Calculated results with some random noise added

With approximate HSE06, we obtain for Mg on Si's site next to a vacancy of N in β-Si3N4 a ε(-1/-2) above the valence band maximum of 4.88 eV.
With approximate r2SCAN, we obtain for vacancy-mediated Y_In (V_In partner) in charge state -3 in In2O3 (bixbyite) an activation energy for migration (in all three dimensions) of 2.75 eV.
With approximate HSE06, we obtain for a nearest-neighbor pair of a missing In atom and substitutional Si on the Ga sublattice in InGaZnO4 in P2/m (an ordered alloy) (remark: Si_Ga–v_In can rearrange into a lower defect) a binding energy (positive if they attract) (Fermi level at mid-gap) of 1.51 eV.
With approximate HSE06, we obtain for a vacancy left by a missing O atom and the V_O defect on neighbouring sites in α-quartz GeO2 (remark: v_O–v_O(+4) may not be converged) a fixed-charge binding energy for v_O(+2) + v_O(+2) → v_O–v_O(+4) of 0.04 eV.
With approximate HSE06, we obtain for beryllium substituting for gallium next to a gallium vacancy in zinc-blende GaSb in F-43m (remark: Be_Ga–v_Ga(-1) may not be converged) a (-1/-2) level measured from the valence band maximum of 0.2 eV.
Calculations on one Ga atom in place of a host Mg atom in the first coordination shell of Al substituting for Mg in MgO in Fm-3m with approximate HSE06 yield a depth of the +2/0 level below the CBM of 1.29 eV.
Calculations on N on S's site next to Re on Mo's site in bulk 2H-MoS2 with approximate HSE06 (remark: the donor level of Re_Mo is probably too deep) yield a binding energy evaluated at the conduction band's bottom of 0.05 eV.
Calculations on the V_Al defect and substitutional Hf on the Al site side by side in alpha-Al2O3 with approximate HSE06 (remark: v_Al can rearrange into a lower defect) yield a binding energy (positive if they attract) (Hf_Al(+1) + v_Al(0) → Hf_Al–v_Al(+1)) of 0.92 eV.
With approximate HSE06, we obtain for the Si-on-C substitution and a single Al atom replacing C on neighbouring sites in cubic diamond (C) a location of ε(0/-1) above the valence band edge of 3.22 eV.
Calculations on the Ti_Hf-Li_i pair in monoclinic HfO2 with approximate HSE06 yield a transition level above valence band (0/-1) of 4.78 eV.
With approximate r2SCAN, we obtain for O migration by the vacancy mechanism in Si in Fd-3m (diamond-cubic, on Si's site, paired with a vacancy of Si, charge -1, unpaired electrons: 1) (remark: The program warned of excitonic_instability at the lowest form or on the highest hop, so an electronic state may not be the lowest; In HSE06 the form with 3 unpaired electrons is 0.09 eV lower, and its own barrier is 2.28 eV) a diffusion barrier (in all three dimensions) of 1.81 eV.
Calculations on the +3 state of F on O moving with a neighbouring V_O in hexagonal La2O3 with approximate r2SCAN (remark: The guest and the vacancy have formal charges of one sign, so they may repel, and be kept together only by the definition) yield a rate-limiting migration barrier (within the (0 0 1) plane) of 0.97 eV.